Machine-learning estimates, not calculations

Compound & Space group & Case & Method & Remark & Result \\
\hline
ferroelectric orthorhombic HfO2 & - & substitutional W on the Hf site in the first coordination shell of Si at a site normally held by O & ML-estimated HSE06 & shallow levels aren't counted & ε(-3/-4) above the valence band maximum 5.29 eV \\
wurtzite GaN & - & Nb_Ga substitutional defect directly beside the Ca_Ga substitutional defect & estimated HSE06 & shallow levels aren't counted & transition level for +1/0 relative to the VBM 2.61 eV \\
wurtzite AlN & P63mc & nearest-neighbor pair of interstitial Ni and Si on the Al site & estimated HSE06 & shallow levels aren't counted & +2/+1 level, VBM-referenced 1.82 eV \\
4H-SiC & - & Mn_C-H_i complex & surrogate HSE06 & shallow levels aren't counted & E(+1/0) − E_VBM 1.43 eV \\
α-Al2O3 & - & 1NN complex of Ta at a site normally held by Al with the W_Al substitutional defect & ML-estimated HSE06 & shallow levels aren't counted & ε(+3/+2) above the valence band maximum 3.9 eV \\
β-Ga2O3 & - & 1NN complex of Ba on the Ga sublattice with one Cd atom in place of a host Ga atom & ML-predicted HSE06 & shallow levels aren't counted & ε(0/-1) referenced to the valence band edge 1.37 eV \\
cubic BN & - & Ga_B-B_i complex & ML-estimated HSE06 & shallow levels aren't counted & (+1/0) level measured from the valence band maximum 3.99 eV \\
bulk 2H-MoS2 & - & Be in place of one Mo atom paired with Nb at a Mo site & ML-HSE06 & shallow levels aren't counted & transition level above valence band (0/-1) 0.16 eV \\
CaF2 & Fm-3m & first-neighbour pair formed by interstitial N and the Se-on-F substitution & estimated HSE06 & shallow levels aren't counted & -1/-2 thermodynamic level (from VBM) 5.42 eV \\
low quartz (SiO2) & - & Li_Si substitution beside substitutional As on the Si sublattice & surrogate HSE06 & shallow levels aren't counted & ε(+2/+1) referenced to the valence band edge 0.43 eV \\
romarchite (SnO) & - & Si_Sn-V_Sn pair & surrogate HSE06 & shallow levels aren't counted & thermodynamic 0/-1 level above the valence band 0.1 eV \\
monoclinic ZrO2 & - & La on Zr's site next to W on Zr's site & surrogate HSE06 & shallow levels aren't counted & thermodynamic charge transition level (0/-1) from the valence band 3.74 eV \\